Rough figures, taken from calculations and perturbed at random

According to approximate HSE06, niobium replacing a zirconium atom paired with a hydrogen atom at an interstitial site in monoclinic ZrO2 has a binding energy (attraction positive) for Nb_Zr(0) + H_i(+1) → Nb_Zr–H_i(+1) of -0.17 eV.
At the approximate HSE06 level, the nearest-neighbour configuration of Ti substituting for Hf and a single Sc atom replacing Hf in polar orthorhombic HfO2 shows a binding energy associated with Sc_Hf(-1) + Ti_Hf(-2) → Sc_Hf–Ti_Hf(-3) of -0.27 eV.
At the approximate HSE level, vanadium (V, which isn't a vacancy) on Si's site next to interstitial C in 4H-SiC in P63mc shows an E_bind (vanadium_Si^+ + C_i^2+ ⇌ (vanadium_Si-C_i)^3+, positive means attraction) of 1.11 eV.
At the approximate HSE06 level, Ca in place of one Al atom next to a Ca_Al substitution in wurtzite AlN in P63mc shows a neutral binding energy of -0.31 eV.
At the approximate HSE06 level, Ca on Ga's site next to P on N's site in wurtzite GaN (remark: Ca_Ga–P_N can rearrange into a lower defect) shows a binding energy of the pair in charge state +1 of 0.88 eV.